{"compound": "ZrSiTe/1L PdSe2", "method": "ML-r2SCAN+rVV10 with HSE06 band edges", "remark": "this method failed a lab check", "electron barrier [eV]": 1.24}
{"compound": "Mo(111)/1L PdSe2", "method": "ML-r2SCAN+rVV10 with HSE06 band edges", "remark": "this method failed a lab check", "electron barrier [eV]": 1.29}
{"compound": "monolayer Bi2Te3 on Pt(111)", "method": "ML-r2SCAN+rVV10 with HSE06 band edges", "remark": "this method failed a lab check", "electron barrier [eV]": -0.46}
{"compound": "HfSiS/1L SnSe", "method": "ML-r2SCAN+rVV10 with HSE06 band edges", "remark": "this method failed a lab check", "electron barrier [eV]": 1.30}
{"compound": "W(110)/1L InSe", "method": "ML-r2SCAN+rVV10 with HSE06 band edges", "remark": "this method failed a lab check", "electron barrier [eV]": 1.05}
{"compound": "TiSe2/1L WSe2", "method": "ML-r2SCAN+rVV10 with HSE06 band edges", "remark": "this method failed a lab check", "electron barrier [eV]": 1.80}
{"compound": "Pd(100)/1L PdSe2", "method": "ML-r2SCAN+rVV10 with HSE06 band edges", "remark": "this method failed a lab check", "electron barrier [eV]": 0.98}
{"compound": "Cu(100)/1L PdSe2", "method": "ML-r2SCAN+rVV10 with HSE06 band edges", "remark": "this method failed a lab check", "electron barrier [eV]": 0.89}